Machine-learning estimates, not calculations

Formula	Symmetry	Case	Method	Migration barrier [eV]
MoS2	P63/mmc	vanadium migration by the interstitial mechanism, bulk 2H, charge +3	surrogate r2SCAN	1.29